Estimates, from a fitted model

Columns: ML-estimated direct band-gap energy [eV]; ML-estimated melting temperature T_m [K]; ML-estimated volume per atom [Å^3]
Bi2Te1.75Se1.25, 0.21, 899, 31.6
BaCdNd2Se5, 2.0, 1562, 27.7
GeN2Sr, 4.0, 1807, 14.65
Cd2HgIn6Te12, 1.1, 1011, 34.1
Pb0.9In0.1S, 1.3, 1147, 26.0
Ni0.8Zn0.2O, 4.0, 1998, 9.28
La1.45Bi0.55S3, 1.8, 1678, 24.5
Ba0.6Sr0.4ZrN2 (#129), 2.0, 2021, 17.16
HgN2Si, 2.9, 1416, 12.47
Mo0.9La0.1O2, 1.2, 1662, 11.61
Hf0.465Zr0.465S2, 2.2, 1668, 22.6
Er2GaS4, 3.0, 1650, 23.3
SrDyCuO3 (Pnma), 3.7, 1778, 15.85
NbSe4Tl3, 2.0, 911, 30.1
Ba0.005Sr0.92Sn0.995Pb0.08O3, 4.3, 2041, 13.28
C4Ga4Si, 2.6, 1454, 12.40
AsZnAg, 0.42, 1017, 18.55
P2S3, 3.3, 576, 23.1
Bi2Br3H18I9O3, 2.6, 467, 21.3
Se2Te, 1.2, 628, 28.2
Ag2Fe3Se8Sn2, 0.9, 1044, 23.9
Cs2Zn2HgSe4, 2.5, 1152, 29.8
Pd3S8Ti, 1.3, 1040, 19.03
AgCrGa6O11, 3.7, 1809, 11.12